Q: What does ML-r2SCAN give for a neutral Ni vacancy in Ni2FeSi (space group P4/mmm) (Ni-rich)?
A: The E_form is 1.65 eV.

Task: estimate the ML model of the study of adsorption in HSE06 (starting from r2SCAN+rVV10's structures) result for a (11-20) slab of rhombohedral BeHgSe2 (space group R3m, rhombohedral).
Answer: adsorption energy E_ads of CO calculated with the HSE06 hybrid functional -0.46 eV

Task: estimate the ML-RPBE result for a (213) slab of tetragonal GeSi2V5 (space group I4/mcm, tetragonal).
Answer: *CH3 adsorption energy ΔE from RPBE -0.07 eV

Q: What does ML-RPBE give for a (041) slab of orthorhombic Ba2CdP2 (space group Ibam, orthorhombic)?
A: The energy of hydrogen adsorption with the revised Perdew–Burke–Ernzerhof (RPBE) functional is 0.35 eV.

Q: What does ML-r2SCAN+rVV10 with HSE06 band edges give for tetragonal AlInP2(112) [zincblende (110)] covered by half-Heusler LiZnN(110), coincidence cell 3?
A: The valence band step from AlInP2 to LiZnN is -0.07 eV.

Q: What does ML-r2SCAN give for trigonal O7S2Sr (space group P31m, trigonal) (absolute temperature 300 K)?
A: The phonon thermal conductivity of the isotopically pure crystal is 0.90 W/(m·K).

Task: estimate the ML-r2SCAN with HSE06's shift result for melt-quenched amorphous Si–Ge–Hf–Ti–O (16 at.% Si, 8.7 at.% Ge, 6 at.% Hf, 2.7 at.% Ti and 66.7 at.% O) (remark: a learned potential made the glass; this method failed a lab check).
Answer: predicted Tauc gap 4.97 eV

Task: estimate the ML-HSE06 on a learned potential's paths result for Zn hopping between interstitial positions in cubic STe7Zn8 (space group F-43m, cubic) (ion charge: 2, path: the easiest).
Answer: migration barrier Em 0.53 eV

Task: estimate the ML-r2SCAN+rVV10 with HSE06 band edges result for monolayer MoS2 on Cu3Au(111) (remark: this method failed a lab check).
Answer: n-type SBH 0.50 eV

Q: What does ML-r2SCAN+rVV10 with HSE06 band edges give for cubic TmAu(110) on orthorhombic Ba2ZnAs2(010) (remark: this method failed a lab check; 4f levels left out)?
A: The n-type SBH is 0.15 eV.

Q: What does ML-HSE06, on the structure from r2SCAN+rVV10 give for RaSr4O5 (space group R-3m)?
A: The optical dielectric constant ε∞ calculated with HSE06 is 3.50.

Q: What does ML-r2SCAN give for tetragonal As4HgMgSi2 (space group I-4, tetragonal)?
A: The static εr is 14.6.

Task: estimate the ML-r2SCAN result for melt-quenched amorphous Hf–Al–Si–O (20.8 at.% Hf, 7.6 at.% Al, 6.2 at.% Si and 65.4 at.% O) (remark: a learned potential made the glass).
Answer: static relative permittivity 13.4

Q: What does ML-r2SCAN+rVV10 give for CaSb2S4 (space group Pnma)?
A: The modulus of rigidity is 18.1 GPa.

Task: estimate the ML-r2SCAN+U result for monoclinic CdF6V2 (space group C2/m, monoclinic).
Answer: B0 62 GPa

Task: estimate the ML-r2SCAN result for Mg2Sn8TeN (space group Pc).
Answer: enthalpy of formation -0.16 eV/atom

Q: What does ML-r2SCAN give for a (11-20) slab of hexagonal PSi5Sr (space group P6_3mc, hexagonal)?
A: The surface energy is 0.88 J/m^2.

Task: estimate the ML-r2SCAN with HSE06's shift result for melt-quenched amorphous Nb–Ti–O (21.7 at.% Nb, 8 at.% Ti and 70.3 at.% O) (remark: a learned potential made the glass; this method failed a lab check).
Answer: predicted Tauc gap 4.11 eV

Task: estimate the ML-HSE06+SOC result for the junction between InGaP (In content 25%) and AlP, (001) orientation, at the in-plane lattice constant of GaAs (remark: this method failed a lab check).
Answer: conduction band step from In0.25Ga0.75P to AlP -0.55 eV

Task: estimate the ML-r2SCAN result for tetragonal AuCIrY2 (space group P4/mmm, tetragonal).
Answer: enthalpy of formation -0.77 eV/atom

Q: What does ML-r2SCAN give for trigonal Cu2LiP2Tb (space group P-3m1, trigonal)?
A: The intrinsic resistivity at 300 K is 35.2 micro-ohm cm.

Task: estimate the ML-HSE06 result for a (01-15) slab of rhombohedral Cd4MgO5 (space group R-3m, rhombohedral) (from the bulk band edges).
Answer: VBM depth below vacuum 5.85 eV

Task: estimate the ML-RPBE result for a (4-3-11) slab of rhombohedral Mg8Pd6Sc (space group R-3, rhombohedral).
Answer: energy of hydrogen adsorption with the revised Perdew–Burke–Ernzerhof (RPBE) functional -0.26 eV

Task: estimate the ML-r2SCAN result for trigonal C4Ca3F5Se2 (space group P3m1, trigonal).
Answer: modulus of rigidity 31.5 GPa

Task: estimate the ML-r2SCAN+rVV10 result for monoclinic BrHSSn (space group C2/m, monoclinic).
Answer: CBM effective mass 0.42 m₀

Task: estimate the ML-r2SCAN+rVV10 with HSE06 band edges result for R-3m RbDyO2(10-14) on Fd-3m MgIn2S4(100) (remark: 4f levels left out).
Answer: valence band step from MgIn2S4 to RbDyO2 0.62 eV

Task: estimate the ML-r2SCAN result for a neutral Zn vacancy in ZrRhIrZn (space group F-43m) (Zn-rich).
Answer: E_form 1.95 eV

Q: What does ML-r2SCAN+rVV10 give for Ga4TeSe3 (space group P63mc)?
A: The average lattice thermal conductivity κL at room temperature without isotope scattering (Boltzmann transport equation, r2SCAN) is 13.0 W/(m·K).

Task: estimate the ML-r2SCAN result for monoclinic Ag2IrLa4 (space group C2/m, monoclinic).
Answer: enthalpy of formation -0.40 eV/atom

Task: estimate the ML-r2SCAN+rVV10 result for a (20-25) slab of rhombohedral As3RbZn4 (space group R-3m, rhombohedral).
Answer: VBM depth below vacuum 3.48 eV

Q: What does ML-r2SCAN give for triclinic CeO6Te2Th3 (space group P-1, triclinic)?
A: The hole eff. mass is 0.78 m₀.

Q: What does ML-r2SCAN give for Mg2Fe2Ge2RuPt (space group R3m)?
A: The modulus of rigidity is 54 GPa.